Crystal & Symmetry & Functional & Result \\
\hline
Cs$_5$TlBi$_4$Se$_2$S$_8$ & R$\bar{3}$m, No. 166 & ML-r²SCAN & ε$_∞$ (r2SCAN) 7.5 \\
BaBe$_4$Se$_5$ & P2$_1$, No. 4 & ML-r²SCAN & ε$_∞$ (r2SCAN) 5.5 \\
CsBe$_2$TiF$_8$ & P$\bar{1}$, No. 2 & ML-HSE & electronic contribution to the dielectric constant 2.0 \\
Au$_2$BeCl$_8$ & P$\bar{1}$, No. 2 & ML-HSE & electronic contribution to the dielectric constant 3.6 \\
CaThN$_2$ & P6$_3$/mmc, No. 194 & ML-r²SCAN & ε$_∞$ (r2SCAN) 6.8 \\
Cu$_2$BeSiTe$_4$ & I$\bar{4}$2m, No. 121 & ML-HSEsol & electronic contribution to the dielectric constant 9 \\
Zr3CO8 & P21 & ML-r²SCAN & ε$_∞$ (r2SCAN) 4.4 \\
KPrS2 & R-3m & ML-r²SCAN and r²SCAN+rVV10 & electronic contribution to the dielectric constant 4.6 \\
NaCuThS$_3$ & Cmcm, No. 63 & ML-HSE & electronic contribution to the dielectric constant 5.3 \\
SnGe$_7$F$_{32}$ & I$\bar{4}$3m, No. 217 & ML-HSE & electronic contribution to the dielectric constant 1.9 \\
SrAu$_2$O$_2$ & I4$_1$/amd, No. 141 & ML-r²SCAN & electronic contribution to the dielectric constant 6.3 \\
Cs3Cd2Br3Cl4 & Immm & ML-r²SCAN & ε$_∞$ (r2SCAN) 3.1 \\
K$_2$Y$_3$BO$_4$N$_2$ & R$\bar{3}$m, No. 166 & ML-HSE & electronic contribution to the dielectric constant 3.5 \\
CsBS3 & Imm2 & ML-r²SCAN & ε$_∞$ (r2SCAN) 3.6 \\
Li2NaV3O9 & P213 & ML-r²SCAN & ε$_∞$ (r2SCAN) 3.3 \\
NH$_4$ZrSnF$_7$ & Pmna, No. 53 & ML-r²SCANh & electronic contribution to the dielectric constant 2.4 \\